# Estimates from a network trained on simulations for materials that may not exist (not first-principles results)

With ML-r²SCAN with HSE06 band edges, we obtain for interstitial O in CaWO3 (space group C2/c) (in the growth that favours it most) (remark: further charges may be stable) an E_form (E_F at midgap) of 1.66 eV.

With ML-r²SCAN, we obtain for La2CoAgIn (space group P4/mmm) a free-carrier plasma frequency of 3.58 eV.

Calculations on V(110)/β-gallia-structured Ga2O3(010) with ML-r²SCAN+rVV10 (remark: this method failed a lab check) yield a separation work of 3.83 J/m^2.

Calculations on In in Cu at 850 K with ML-r²SCAN yield a Gibbs energy of GB segregation of -0.54 eV.

Calculations on MgIn4Fe10Sb (space group P3_221) with ML-r²SCAN yield a bulk modulus K of 104 GPa.

With ML-r²SCAN+U, we obtain for YNi2SbO6 (space group R3) a m_e* of 0.43 m_e.

Calculations on P-3m1 Sc2C(01-11) on Fd-3m C(100), fit 3 with ML-r²SCAN+rVV10 with HSE06 band edges (remark: this method failed a lab check) yield an n-type Schottky barrier height of 4.17 eV.

With ML-r²SCAN+rVV10, we obtain for glassy Mg0.72W0.28O0.48N0.72 (remark: a learned potential made the glass) an energy of formation of -1.67 eV/atom.

Calculations on double perovskite BaYMn2O6 (space group C2/m) with ML-r²SCAN+U yield a ΔH_f of -2.76 eV/atom.

Calculations on CuPt2F12 (space group P-1) with ML-r²SCAN+U yield a ΔH_f of -1.51 eV/atom.

With ML-r²SCAN, we obtain for a (0001) slab of CoPt3Si2 (space group P6_3/m) a surface energy σ of 1.69 J/m^2.

Calculations on glassy P11C89 with ML-r²SCAN (remark: a learned potential made the glass) yield a density of 4.32 g/cm3.

Calculations on amorphous Al0.7Zr0.3O1.65 on InGaSb2 with ML-r²SCAN with hybrid band edges (remark: a learned potential made the glass; this method failed a lab check) yield a conduction band discontinuity (insulator relative to the semiconductor) of 3.00 eV.

With an ML model of the study of a defect (r²SCAN+rVV10, against HSE06's band edges), we obtain for interstitial Cu in InSe (space group P63/mmc) (remark: further charges may be stable) a defect formation energy at mid-gap under the most favorable growth conditions of 0.83 eV.

Calculations on a (001) slab of Ca2Pd3Au4 (space group Cmcm) with ML-r²SCAN yield an electron work function of 4.30 eV.

With ML-r²SCAN+rVV10, we obtain for V(110)/WB(112) (remark: this method failed a lab check) a separation work of 5.29 J/m^2.